Machine-learning estimates for real and hypothetical materials (not first-principles results):

Ga3 S20 Sc12 Te4 Y15 (No. 139) was studied in ML-DFT-r2SCAN, where its lowest plasmon excitation energy equals 17.2 eV.
Ba1 Ge5 Tl1 (No. 123) was studied in ML-DFT-r2SCAN, where its lowest plasmon excitation energy equals 12.6 eV.
Within ML-DFT-r2SCAN, Cu1 Pt2 (No. 164) is found to have a lowest plasmon excitation energy of 23.7 eV.
Ge2 Pt1 Y1 (No. 166) was studied in ML-DFT-r2SCAN, where its lowest plasmon excitation energy equals 16.2 eV.
Al1 Ca1 In11 (No. 7) was studied in ML-DFT-r2SCAN, where its lowest plasmon excitation energy equals 11.3 eV.
Ag11 La1 Ni1 (No. 12) was studied in ML-DFT-r2SCAN, where its lowest plasmon excitation energy equals 7.7 eV.
Ag5 Sn3 (No. 1) was studied in ML-DFT-r2SCAN, where its lowest plasmon excitation energy equals 10.5 eV.
Within ML-DFT-r2SCAN, Al2 Ca4 Ga1 Ge4 Zn1 (No. 36) is found to have a lowest plasmon excitation energy of 13.7 eV.
Within ML-DFT-r2SCAN, Au2 Fe1 Sn2 (No. 36) is found to have a lowest plasmon excitation energy of 12.9 eV.
Ag1 Ge2 In1 Sr1 (No. 8) was studied in ML-DFT-r2SCAN, where its lowest plasmon excitation energy equals 12.4 eV.
Au2 Ga1 Zn2 (No. 59) was studied in ML-DFT-r2SCAN, where its lowest plasmon excitation energy equals 11.4 eV.
Within ML-DFT-r2SCAN, Ba4Rh2Pd (R-3m) is found to have a lowest plasmon excitation energy of 7.4 eV.